Calculated results with some random noise added

cubic BAs (space group F-43m), Si_As-V_B complex; approximate HSE06 (remark: at or just beyond a band edge in HSE06); thermodynamic charge transition level (+1/0) from the valence band -0.17 eV
α-quartz SiO2, C_O substitutional defect as a nearest neighbour of a single Li interstitial; approximate HSE06 (remark: C_O–Li_i(+1) is lower with its parts further apart); ε(+1/0) above the valence band maximum 3.67 eV
α-Al2O3, N_O-Zn_Al pair; approximate HSE06; energy of the 0/-1 transition above the valence band top 2.55 eV
bulk 2H-WS2, complex of the S vacancy and a vacancy on the W site; approximate HSE06 (remark: v_S–v_W(-3) may not be converged; at or just beyond a band edge in HSE06); -2/-3 level, VBM-referenced 1.93 eV
cubic In2O3, complex of N in place of one O atom and a F atom at an interstitial site; approximate HSE06 (remark: N_O–F_i can rearrange into a lower defect); E(-1/-2) − E_VBM 2 eV
polar orthorhombic HfO2 (space group Pca21), O vacancy in the first coordination shell of Si substituting for Hf; approximate HSE06; ε(+1/0) referenced to the valence band edge 4.47 eV
wurtzite AlN, S_N-Zn_Al complex; approximate HSE06; +1/0 thermodynamic level (from VBM) 0.15 eV
diamond cubic Si, extra, interstitial Cl atom; approximate HSE06; thermodynamic +1/0 level above the valence band 0.78 eV
wurtzite GaN, substitutional Sn on the Ga sublattice next to a N_i interstitial; approximate HSE06; thermodynamic charge transition level (+1/0) from the valence band 1.82 eV
cubic Sc2O3 (space group Ia-3), F_O-F_O complex; approximate HSE06; 0/-1 ionization level above the VBM 6.05 eV
bulk hexagonal BN, substitutional Si on the B site next to substitutional N on the B site; approximate HSE06 (remark: the host may rearrange around N_B–Si_B(0); the host may rearrange around N_B–Si_B(-1)); ε(0/-1) − E_V 4.17 eV
rutile GeO2, N_O substitutional defect as a nearest neighbour of the As-on-Ge substitution; approximate HSE06 (remark: As_Ge–N_O(+6) may not be converged; As_Ge–N_O(+4) has rearranged away from the named sites; As_Ge–N_O(+4) may not be converged; the host may rearrange around As_Ge–N_O(+6)); +6/+4 level relative to the VBM 0.08 eV
ZrSiO4 (space group I41/amd), nearest-neighbor pair of P on the Si site and N in place of one O atom; approximate HSE06 (remark: N_O–P_Si(+6) may not be converged; N_O–P_Si(+5) may not be converged; the host may rearrange around N_O–P_Si(+5)); transition level above valence band (+6/+5) 0.32 eV
bixbyite Y2O3, nearest-neighbor pair of interstitial O and a Zr_Y substitution; approximate HSE06; +1/-1 level, VBM-referenced 1.98 eV